Estimates from a network trained on simulations for known or invented materials (not simulated directly)

ML-r2SCAN+rVV10 predicts that a tetragonal Mn$_2$Au(001)/β-ZrMo$_2$O$_8$(20-1) junction (remark: this method failed a lab check) has a work of separation of 2.08 J m⁻².

ML-r2SCAN+rVV10 predicts that a cubic CdSe(110)/cubic GaAs(100) junction, fit 2 (remark: this method failed a lab check) has a work of separation of 0.86 J m⁻².